Crystal	Symmetry	Functional	Result
LaPd6AsSi3	P-6m2	ML-r²SCAN	free-carrier plasma frequency 3.61 eV
ZnSn2F11	Ibam	ML-r²SCAN	free-carrier plasma frequency 0.74 eV
Ti2MnAu	P4/mmm	ML-r²SCAN	free-carrier plasma frequency 4.22 eV
Ba4Ag3Ge	Pmm2	ML-r²SCAN	free-carrier plasma frequency 2.09 eV
ordered MgIn0.2Ga0.8	P4/mmm	ML-r²SCAN	free-carrier plasma frequency 9.25 eV
Ni2RuGaC	C2/m	ML-r²SCAN	free-carrier plasma frequency 3.45 eV
Mn3B6Ir4Pt	P-62m	ML-r²SCAN	free-carrier plasma frequency 2.79 eV
Sc5Cu4In	P4/mmm	ML-r²SCAN	free-carrier plasma frequency 4.39 eV
Ta6SiB2	Immm	ML-r²SCAN	free-carrier plasma frequency 3.20 eV
In4IrTa4O12	Cm	ML-r2SCAN+U	free-carrier plasma frequency 2.02 eV
Fe25Zn9	P-3	ML-r²SCAN	free-carrier plasma frequency 4.63 eV
Re3Fe	P6_3/mmc	ML-r²SCAN	free-carrier plasma frequency 4.29 eV
Mg6MnRh5	Cmmm	ML-r²SCAN	free-carrier plasma frequency 4.35 eV
MnGaCr2Te6	R3	ML-r2SCAN+rVV10, from the Fermi surface	average Drude plasma frequency 1.63 eV
Sn4SeS4	I4/m	ML-r²SCAN	free-carrier plasma frequency 3.29 eV
Pd6AlAg	Fm-3m	ML-r²SCAN	free-carrier plasma frequency 5.46 eV
MnSc2Ga2	Pmmn	ML-r²SCAN	free-carrier plasma frequency 2.22 eV
BaLiPd2Pt4	R3m	ML-r²SCAN	free-carrier plasma frequency 3.82 eV
HfTi2Rh3	P4/mmm	ML-r²SCAN	free-carrier plasma frequency 4.15 eV
Y5Ir2In	Fmmm	ML-r²SCAN	free-carrier plasma frequency 2.27 eV
BaIrZn2Al	P4/mmm	ML-r²SCAN	free-carrier plasma frequency 2.97 eV
LaMn2GeP	I4mm	ML-r²SCAN	free-carrier plasma frequency 1.68 eV
ZnCd2Ir3I6Br12	Cmm2	ML-r2SCAN+rVV10	free-carrier plasma frequency 0.80 eV
CoCdSe4	P2/m	ML-r2SCAN+rVV10	free-carrier plasma frequency 2.95 eV